| formula | space group | functional | remark | result |
|---|---|---|---|---|
| Ni2AuSn4 | C2/m | ML-DFT-r2SCAN | - | reflectance at the dip 57.8 % |
| ZrB2 (zirconium diboride) | Pmmn | ML-DFT-r2SCAN | - | imaginary dielectric function ε2(633 nm) 20.1 |
| Dy2MnPtO6 | P2_1/c | ML-r2SCAN+U | 4f moments left out | magnetic energy difference ΔE = E_other − EFM (lowest-energy other order) -7 meV per magnetic atom |
| La3Pt2Fe2 | Immm | ML-DFT-r2SCAN | - | elastic anisotropy (universal index) 0.94 |